Output of a DFT surrogate for materials that may not exist (not simulated directly):

[ML-DFT (PBEsol)] PdFeSc2C (P4/mmm): electron-phonon resistivity at 300 K = 24.2 μΩ·cm
[ML-r2SCAN meta-GGA] CaAuGe3 (I4mm): electron-phonon resistivity at 300 K = 23.9 μΩ·cm
[ML-PBEsol with spin–orbit coupling] DyNiSi2 (Cmcm): electron-phonon resistivity at 300 K = 18.7 μΩ·cm
[ML-DFT (PBEsol)] Mn5Si3 (Im-3m): electron-phonon resistivity at 300 K = 91 μΩ·cm
[ML-DFT (PBEsol)] LiRhGa2 (Fm-3m): electron-phonon resistivity at 300 K = 11.2 μΩ·cm
[ML-r2SCAN meta-GGA] SnPdLi4 (Cmcm): electron-phonon resistivity at 300 K = 22.0 μΩ·cm
[ML-PBEsol with spin–orbit coupling] V3Ni2AgTe5 (P3m1): electron-phonon resistivity at 300 K = 168 μΩ·cm
[ML-r2SCAN meta-GGA] InCa4S3 (Pm-3m): electron-phonon resistivity at 300 K = 33.3 μΩ·cm
[ML-DFT (PBEsol)] Ba2AgAu3Zn4 (P-4m2): electron-phonon resistivity at 300 K = 36.8 μΩ·cm
[ML-DFT (PBEsol)] Rh2EuP2 (I4/mmm): electron-phonon resistivity at 300 K = 39.8 μΩ·cm
[ML-r2SCAN meta-GGA] FeBaB4 (P6/mmm): electron-phonon resistivity at 300 K = 43.3 μΩ·cm
[ML-r2SCAN meta-GGA] ReW3C4 (P-6m2): electron-phonon resistivity at 300 K = 12.4 μΩ·cm
[ML-r2SCAN meta-GGA] Ni3Ga2Al6Ca (P3): electron-phonon resistivity at 300 K = 15.8 μΩ·cm
[ML-r2SCAN meta-GGA] Zr2Ga27As28Pt (Pbam): electron-phonon resistivity at 300 K = 89 μΩ·cm
[ML-r2SCAN meta-GGA] TlOs2Pt (P-42m): electron-phonon resistivity at 300 K = 26.9 μΩ·cm
[ML-r2SCAN meta-GGA] InPdTm (P-62m): electron-phonon resistivity at 300 K = 45.1 μΩ·cm
[ML-r2SCAN meta-GGA] ZnPd5Zr (P4/mmm): electron-phonon resistivity at 300 K = 11.4 μΩ·cm
[ML-r2SCAN meta-GGA] Pd48GaP15 (Cm): electron-phonon resistivity at 300 K = 66 μΩ·cm
[ML-r2SCAN meta-GGA] Li3Si5 (P-62m): electron-phonon resistivity at 300 K = 25.1 μΩ·cm
[ML-r2SCAN meta-GGA] YNi9Si3 (P3m1): electron-phonon resistivity at 300 K = 37.0 μΩ·cm
[ML-r2SCAN meta-GGA] ZnLaSi (P6_3/mmc): electron-phonon resistivity at 300 K = 61 μΩ·cm
[ML-r2SCAN meta-GGA] PtMo2Sc3 (C2/m): electron-phonon resistivity at 300 K = 61 μΩ·cm
[ML-r2SCAN meta-GGA] Fe3Ta9B8 (P4/mmm): electron-phonon resistivity at 300 K = 42.0 μΩ·cm
[ML-PBEsol with spin–orbit coupling] ZrScTe6 (Pm): electron-phonon resistivity at 300 K = 64 μΩ·cm
[ML-r2SCAN meta-GGA] In2Ba3Ge2 (Immm): electron-phonon resistivity at 300 K = 105 μΩ·cm
[ML-DFT (PBEsol)] TaV4B4 (C2/m): electron-phonon resistivity at 300 K = 12.4 μΩ·cm
[ML-DFT (PBEsol)] Ti2CuAgSe4 (C2/c): electron-phonon resistivity at 300 K = 123 μΩ·cm
[ML-r2SCAN meta-GGA] RuZr (Pm-3m): electron-phonon resistivity at 300 K = 4.9 μΩ·cm
[ML-r2SCAN meta-GGA] HfSi (Cmcm): electron-phonon resistivity at 300 K = 15.7 μΩ·cm
[ML-DFT (PBEsol)] Co4FeGa3In3 (P4/mmm): electron-phonon resistivity at 300 K = 28.7 μΩ·cm
[ML-r2SCAN meta-GGA] Ta2NbIr (P42/mmc): electron-phonon resistivity at 300 K = 26.4 μΩ·cm
[ML-PBEsol with spin–orbit coupling] Sc6CS3 (P2_1/c): electron-phonon resistivity at 300 K = 107 μΩ·cm